These calculated values have been blurred a little, so none is exact.

The segregation energy at the deepest site for the Al host with Sc solute at T = 600 K, according to approximate r²SCAN, is -0.73 eV.
Approximate r²SCAN puts the segregation energy at the deepest site for the Au host with O solute at T = 550 K at -0.56 eV.
Method: approximate r²SCAN; property: segregation energy at the deepest site; structure: the Ru host with Cu solute at T = 700 K; value: about -0.55 eV.
Approximate r²SCAN | the Cu host with Bi solute at T = 600 K | segregation energy at the deepest site | -1.5 eV
This section concerns the Mo host with Si solute at T = 600 K, whose segregation energy at the deepest site in approximate r²SCAN is about -1.51 eV.
[approximate r²SCAN] The segregation energy at the deepest site for the Co host with Nb solute at T = 650 K is -1.0 eV.
System: the Ta host with Y solute at T = 400 K; functional: approximate r²SCAN; segregation energy at the deepest site: -1.44 eV.
